Machine-learning estimates, not calculations

compound & theory & remark & ideal work of separation [J/m2] \\
\hline
Cu(001)/scheelite-structured HfGeO$_{4}$(112) interface & ML-predicted r2SCAN+rVV10 & this method failed a lab check: a work of adhesion's change between two substrates & 1.7 \\
Ta$_{2}$N(0001)/CoSn(20$\bar{2}$1) interface & ML-predicted r2SCAN+rVV10 & - & 4.2 \\